| compound | space group | system | functional | result |
|---|---|---|---|---|
| Ba4In2S2Se5 | P4/mbm | - | ML-G0W0 with spin-orbit coupling | estimated band gap 3.49 eV |
| Ga3AlN4 | Pmn21 | temperature: 300 | ML-r²SCAN | Tr(κ_L)/3 of the isotopically pure material at room temperature (BTE, r2SCAN functional) 139 W/m-K |